Estimates from a network trained on simulations for possibly hypothetical materials (not simulated directly).

[ML-r2SCAN, quasi-harmonic to first order] NbCrC (space group P2₁/c, monoclinic): average linear CTE at 300 K (r2SCAN) = 5.1 ×10⁻⁶ K⁻¹
[ML-r2SCAN, quasi-harmonic to first order] YGe₂ (space group F4̄3m, cubic): average linear CTE at 300 K (r2SCAN) = 18.2 ×10⁻⁶ K⁻¹
[ML-r2SCAN+rVV10, quasi-harmonic to first order] HoCo₂CuB₂ (space group Cmmm, orthorhombic): average linear CTE at 300 K (r2SCAN) = 8.5 ×10⁻⁶ K⁻¹
[ML-r2SCAN+rVV10, quasi-harmonic to first order] MgTa₄Ti₈Rh₂S₂₄ (space group P3m1, trigonal): average linear CTE at 300 K (r2SCAN) = 10.2 ×10⁻⁶ K⁻¹
[ML-r2SCAN, quasi-harmonic to first order] Pd₃Al₂Hg₂ (space group Cmmm, orthorhombic): average linear CTE at 300 K (r2SCAN) = 17.6 ×10⁻⁶ K⁻¹
[ML-r²SCAN] MgC₉O (space group R3̄m, rhombohedral): direction-averaged coefficient of linear thermal expansion (CLTE) at 300 K = 6.0 ×10⁻⁶ K⁻¹
[ML-r²SCAN] LaAcO₂Te (space group P1̄, triclinic): direction-averaged coefficient of linear thermal expansion (CLTE) at 300 K = 9.9 ×10⁻⁶ K⁻¹
[ML-r²SCAN] Li₂Y₈TiAl₉ (space group I4/mmm, tetragonal): direction-averaged coefficient of linear thermal expansion (CLTE) at 300 K = 12.4 ×10⁻⁶ K⁻¹
[ML-r2SCAN, quasi-harmonic to first order] silver antimony sulfide (AgSbS₂) (space group R3̄m, rhombohedral): average linear CTE at 300 K (r2SCAN) = 25.5 ×10⁻⁶ K⁻¹
[ML-r²SCAN] TiGeO₄ (space group I4₁md, tetragonal): direction-averaged coefficient of linear thermal expansion (CLTE) at 300 K = 7.0 ×10⁻⁶ K⁻¹
[ML-r2SCAN, quasi-harmonic to first order] FeAlB (space group Pmma, orthorhombic): average linear CTE at 300 K (r2SCAN) = 8.3 ×10⁻⁶ K⁻¹
[ML-r²SCAN] Hg₃Ge₄ (space group P2₁/c, monoclinic): direction-averaged coefficient of linear thermal expansion (CLTE) at 300 K = 17.0 ×10⁻⁶ K⁻¹
[ML-r2SCAN, quasi-harmonic to first order] Mo9PtRh2 (space group Pm-3n): average linear CTE at 300 K (r2SCAN) = 6.5 ×10⁻⁶ K⁻¹
[ML-r2SCAN, quasi-harmonic to first order] Ti4Zn2GeB2N3 (space group P1): average linear CTE at 300 K (r2SCAN) = 8.6 ×10⁻⁶ K⁻¹
[ML-r2SCAN, quasi-harmonic to first order] Au₂ZrTe₃ (space group P2₁/m, monoclinic): average linear CTE at 300 K (r2SCAN) = 16.6 ×10⁻⁶ K⁻¹
[ML-r2SCAN, quasi-harmonic to first order] Sc₂Hf₂As₃ (space group C2/m, monoclinic): average linear CTE at 300 K (r2SCAN) = 9.2 ×10⁻⁶ K⁻¹
[ML-r2SCAN+U] ZnTi₂O₄ (space group F4̄3m, cubic): direction-averaged coefficient of linear thermal expansion (CLTE) at 300 K = 5.9 ×10⁻⁶ K⁻¹
[ML-r2SCAN, quasi-harmonic to first order] Mn₂In₄C₃N₃ (space group Pmm2, orthorhombic): average linear CTE at 300 K (r2SCAN) = 7.4 ×10⁻⁶ K⁻¹
[ML-r²SCAN] Ga₁₁B₃RuO₂₅ (space group P1̄, triclinic): direction-averaged coefficient of linear thermal expansion (CLTE) at 300 K = 5.7 ×10⁻⁶ K⁻¹
[ML-r2SCAN, quasi-harmonic to first order] LaHf₂N₃ (space group Pmmn, orthorhombic): average linear CTE at 300 K (r2SCAN) = 6.4 ×10⁻⁶ K⁻¹
[ML-r2SCAN, quasi-harmonic to first order] Tb₃ZrNb₇Al₁₃ (space group P6̄m2, hexagonal): average linear CTE at 300 K (r2SCAN) = 8.3 ×10⁻⁶ K⁻¹
[ML-r²SCAN] Ca₂ZnO₃ (space group C2/c, monoclinic): direction-averaged coefficient of linear thermal expansion (CLTE) at 300 K = 12.8 ×10⁻⁶ K⁻¹
[ML-r2SCAN, quasi-harmonic to first order] In₂Sc₄Si₆O₂₁ (space group C2/m, monoclinic): average linear CTE at 300 K (r2SCAN) = 2.9 ×10⁻⁶ K⁻¹
[ML-r²SCAN] Zr₃V₃SiGe (space group P6₃/mmc, hexagonal): direction-averaged coefficient of linear thermal expansion (CLTE) at 300 K = 7.9 ×10⁻⁶ K⁻¹